The following values are all machine-learning estimates of the named functional's results, rather than calculations or measurements. Some random noise has been added.

Entry for S on Ge's site next to interstitial Co in diamond-cubic Ge (Fd-3m): ML-predicted HSE06 binding energy of the complex for neutral defects (positive if bound) = about 1.63 eV.
The table lists the ML-predicted HSE06 overall binding energy for a vacant site bordered by one Sn and two Al in substitutional positions in Si (remark: all defects neutral) as 3.10 eV.
Within ML-predicted HSE06, the binding energy (neutral pair from neutral constituents, isolated defects minus complex) for a defect pair of Cu at the Ge position and a Sc interstitial in zinc-blende Si0.5Ge0.5 (modeled as an ordered alloy) comes to about 2.40 eV.
For a system consisting of the Zr_i-Sb_Ge associate in zinc blende Si0.5Ge0.5 (F-43m, ordered alloy phase), the ML-predicted HSE06 association energy for neutral defects (positive means attraction) is about 0.7 eV.
The short answer is that the ML-predicted HSE06 binding energy (energy cost of separating the pair) for neutral defects for the Cd_Ge–Auᵢ pair in zinc-blende Si₀.₅Ge₀.₅ (ordered mixed crystal) is 1.7 eV.
